Values estimated by a neural network for real and hypothetical materials (not calculations)

Calculations on a solid solution of rhenium in aluminum at a temperature of 400 K with ML-r2SCAN yield a Gibbs energy of GB segregation of -0.31 eV.
Calculations on Y2S3 (space group #36) with ML-HSEsol yield a static k value of 15.4.
With ML-r²SCAN+D3, we obtain for amorphous Hg36Se49Te15 (remark: a learned potential made the glass) a formation energy per atom of -0.37 eV per atom.
With ML-r2SCAN, we obtain for ZrCaAsP (space group #187) a predicted energy gap of 0.00 eV.
With ML-HSE06, we obtain for hydrogen at an interstitial site in WMoTe2Se2 (space group #187) (remark: further charges may be stable) a donor level (+/0) above E_v of 1.03 eV.
Calculations on the Sr4As2Te(1 1 0) surface (space group #122) with ML-r²SCAN+rVV10 yield a surface energy σ of 0.81 J/m².
Calculations on InAs/In0.25Al0.6875Ga0.0625N on GaN(0001) with ML-HSE06+SOC (remark: this method failed a lab check) yield an E_v(InAs) - E_v(In0.25Al0.6875Ga0.0625N) of 1.43 eV.
Calculations on monolayer WSi2N4 on TaC(100) with ML-r²SCAN+rVV10 with HSE06 band edges (remark: this method failed a lab check) yield an n-type Schottky barrier height of 0.39 eV.
Calculations on LaO(O2) (space group #12) with ML-r²SCAN+rVV10 yield an average LTC at 300 K excluding isotope scattering, from r2SCAN Boltzmann transport calculations of 4.3 W/(m K).
Calculations on Li2GeO3 (space group #12) with ML-r2SCAN (remark: without LO-TO splitting) yield a highest optical phonon frequency at Γ of 690 cm⁻¹.
With an ML model of a dielectric-dependent hybrid+SOC, we obtain for PbTiO3/CaHf0.25Sn0.75O3 on K0.5Na0.5Ta0.75Nb0.25O3(001) (remark: this method failed a lab check) an E_v(PbTiO3) - E_v(CaHf0.25Sn0.75O3) of 1.86 eV.
With ML-r²SCAN+rVV10, we obtain for FeNi(100) deposited on MgPdF6(21-3-2) (remark: this method failed a lab check) a work of separation per unit area of 3.88 J/m².
Calculations on the Ba2SrIr(1 1 2) surface (space group #71) with ML-r2SCAN yield a work function Φ of 2.37 eV.
With ML-r²SCAN+rVV10, we obtain for BaSr5Te6 (space group C2/m) a formation enthalpy of -2.04 eV per atom.
Calculations on La3Be4Si2 (space group C2/m) with ML-r2SCAN yield a predicted energy gap of 0.00 eV.
With ML-r²SCAN+U, we obtain for Fe2GePbO6 (space group Pnma) a predicted energy gap of 2.24 eV.